Within ML-r²SCAN+U, monoclinic Sr3Co2NbO9 (#5) is found to have a d ln M/d ln V of 0.33.

Within ML-r²SCAN+U+rVV10, monoclinic C2H9Cl2NNiO4 (#4) is found to have a d ln M/d ln V of -0.02.